- Sc3Pd4Al2 [P-3m1]: ML-r²SCAN electron-phonon resistivity at 300 K 73 μΩ·cm
- amorphous Te65Al21Y14 oxide: ML-r²SCAN (remark: a learned potential made the glass) predicted band gap including tail states 2.66 eV